Within ML-r2SCAN, NpBaRb2O6 [R-3, rhombohedral] is found to have a hole mass of 10.0 m_e.

SnBr2 [Pnma] was studied in ML-r2SCAN+rVV10, where its hole mass equals 1.44 m_e.

InMgKS3 [Cmcm, orthorhombic] was studied in ML-r2SCAN, where its hole mass equals 1.48 m_e.

Nb4Bi5KO18 [Cm, monoclinic] was studied in ML-r2SCAN+rVV10, where its hole mass equals 4.1 m_e.

LuB3O6 [Cc, monoclinic] was studied in ML-r2SCAN, where its hole mass equals 3.5 m_e.

Sc3Y3As2O12 [C2/c, monoclinic] was studied in ML-r2SCAN+rVV10, where its hole mass equals 3.5 m_e.

Ga2SbAs [I-42d, tetragonal] was studied in ML-r2SCAN, where its hole mass equals 0.322 m_e.

Within ML-r2SCAN, Na4Rb2Si2O7 [P2_1, monoclinic] is found to have a hole mass of 13.0 m_e.

PtFr2O2 [P4_2/mmc, tetragonal] was studied in ML-r2SCAN, where its hole mass equals 2.57 m_e.

Within ML-r2SCAN+rVV10, Rb6BaSr3I8Br6 [C2/m] is found to have a hole mass of 3.9 m_e.

ZnFe2P2O10H2 [P-1, triclinic] was studied in ML-r2SCAN+U, where its hole mass equals 5.9 m_e.

Within ML-r2SCAN+rVV10, C4F4O6Pb [P2_12_12_1, orthorhombic] is found to have a hole mass of 5.1 m_e.

K2Zn2ZrS5 [C2/m] was studied in ML-r2SCAN, where its hole mass equals 0.89 m_e.

AcK3Sb2O6 [P-3m1, trigonal] was studied in ML-r2SCAN, where its hole mass equals 1.80 m_e.

SrGeS2 [Pmc2_1, orthorhombic] was studied in ML-r2SCAN+rVV10, where its hole mass equals 0.65 m_e.

V5MnNiO12 [P1, triclinic] was studied in ML-r2SCAN+U, where its hole mass equals 5.6 m_e.